Surrogate-model predictions

Task: estimate the ML-predicted r²SCAN+rVV10 result for Fm-3m PaN(100) on Fm-3m Cu(110).
Answer: work of interfacial separation 2.25 J m⁻²

Task: estimate the ML-predicted r²SCAN+rVV10 result for P4/mmm NbRu(101) on Cmc21 K2S3(110) (remark: this method failed a lab check: work of separation).
Answer: work of interfacial separation 1.82 J m⁻²

Q: What does ML-predicted r²SCAN+rVV10 give for BaPdS2(110) (Cmcm) on a BN(0001) (P6_3/mmc) substrate?
A: The work of interfacial separation is 0.3 J m⁻².

Q: What does ML-predicted r²SCAN+rVV10 give for WC(10-10) (P-6m2) on a Li(110) (Im-3m) substrate?
A: The work of interfacial separation is 2.81 J m⁻².

Q: What does ML-predicted r²SCAN+rVV10 give for Ni3Sn4(100) (C2/m) on an YCu5(10-10) (P6/mmm) substrate?
A: The work of interfacial separation is 3.44 J m⁻².

Task: estimate the ML-predicted r²SCAN+rVV10 result for TaN(10-11) (P-6m2) on a ZrGe(001) (Pnma) substrate.
Answer: work of interfacial separation 3.49 J m⁻²

Task: estimate the ML-predicted r²SCAN+rVV10 result for Pm-3m ThTe(110) on Fm-3m Pd(111).
Answer: work of interfacial separation 3.72 J m⁻²

Task: estimate the ML-predicted r²SCAN+rVV10 result for YSi2(001) (I4_1/amd) on a CeO2(110) (Fm-3m) substrate (remark: this method failed a lab check: work of separation).
Answer: work of interfacial separation 1.19 J m⁻²

Q: What does ML-predicted r²SCAN+rVV10 give for Fd-3m MgCu2(111) on P6/mmm ThNi2(10-11)?
A: The work of interfacial separation is 2.87 J m⁻².

Task: estimate the ML-predicted r²SCAN+rVV10 result for Pd4S(001) (P-42_1c) on a TaON(100) (P2_1/c) substrate (remark: this method failed a lab check: work of separation).
Answer: work of interfacial separation 1.55 J m⁻²

Q: What does ML-predicted r²SCAN+rVV10 give for TiAl(110) (P4/mmm) on a PbCl2(100) (Pnma) substrate (remark: this method failed a lab check: work of separation)?
A: The work of interfacial separation is 1.08 J m⁻².

Task: estimate the ML-predicted r²SCAN+rVV10 result for Be(10-10) (P6_3/mmc) on a TiC(100) (Fm-3m) substrate.
Answer: work of interfacial separation 2.6 J m⁻²

Q: What does ML-predicted r²SCAN+rVV10 give for WP2(021) (Cmc2_1) on a Zr5Si3(10-11) (P6_3/mcm) substrate?
A: The work of interfacial separation is 3.4 J m⁻².

Q: What does ML-predicted r²SCAN+rVV10 give for BeTe(100) (F-43m) on a CaS(100) (Fm-3m) substrate?
A: The work of interfacial separation is 0.94 J m⁻².

Q: What does ML-predicted r²SCAN+rVV10 give for WTe2(001) (Pmn2_1) on a LaPt2(111) (Fd-3m) substrate?
A: The work of interfacial separation is 1.47 J m⁻².

Q: What does ML-predicted r²SCAN+rVV10 give for Cu(001) deposited on C49-structured HfSi2(101) (remark: this method has passed no lab check, and failed one on pairs that react)?
A: The work of separation (WoS) is 2.96 J m⁻².